Surrogate-model predictions

With ML-predicted DFT-HSE06, we obtain for the Hᵢ–Beᵢ pair in monoclinic hafnium(IV) oxide (P2₁/c) (remark: shallow levels aren't counted) an E_CBM - E(+/3+) of 2.53 eV.
Calculations on the Coᵢ–Cᵢ pair in diamond cubic elemental silicon (Fd3̄m) with estimated DFT-HSE06 (remark: shallow levels aren't counted) yield an E_CBM - E(0/+) of 0.61 eV.
With surrogate DFT-HSE06, we obtain for the Li_Y–Be_Y pair in cubic yttrium sesquioxide (remark: shallow levels aren't counted) an E_CBM - E(3-/2-) of 3.66 eV.
Calculations on the Na_Al–Hf_Al pair in w-aluminium nitride with ML-estimated DFT-HSE06 (remark: shallow levels aren't counted) yield an E_CBM - E(-/0) of 4.35 eV.